Q: What does ML-r²SCAN give for monoclinic Ba2Cu3PuF14 (C2/c, monoclinic)?
A: The elastic constant (C66) is 23.1 GPa.

Task: estimate the ML-r²SCAN result for cubic Ni3IrN (Pm-3m, cubic).
Answer: sunlight absorbed by an opaque piece 33.6 %

Task: estimate the ML-r2SCAN+rVV10 shifted to the HSE06 gap result for orthorhombic V3AsO2F16 (Pbcn, orthorhombic).
Answer: birefringence at 589 nm 0.079

Task: estimate the ML-r²SCAN result for tetragonal Li2Pt9Ge (P4/mmm, tetragonal).
Answer: elastic constant (C11) 289 GPa

Q: What does ML-r²SCAN give for ScTiIrZn (F-43m)?
A: The vibrational free energy (298 K) is -22 meV/atom.

Task: estimate the ML-r2SCAN+rVV10 result for orthorhombic Na4Te9Pt8Se3 (Pbam, orthorhombic).
Answer: Young's modulus 43.6 GPa

Task: estimate the ML-r2SCAN+rVV10 with HSE06 band edges result for a VN (100) contact to cubic C (100) (remark: this method failed a lab check).
Answer: hole barrier 0.97 eV

Q: What does ML-r2SCAN+SOC give for hexagonal Ca3SbGaO3 (P63/mmc, hexagonal)?
A: The conduction spin splitting is 0.0 meV.

Q: What does ML-r²SCAN give for cubic TaNbMoGa (F-43m, cubic)?
A: The interband ε2 (0.5 eV) is 49.

Q: What does ML-r²SCAN give for CaLa4S4 (C2/m)?
A: The colour CIELAB (L*) is 62.0.

Task: estimate the ML-r2SCAN+U result for tetragonal BRhF6 (I4/mmm, tetragonal).
Answer: electron mass (in the ab plane) 2.11 m_e

Q: What does ML-r²SCAN give for monoclinic CaPd3As (C2, monoclinic)?
A: The elastic constant (C13) is 85 GPa.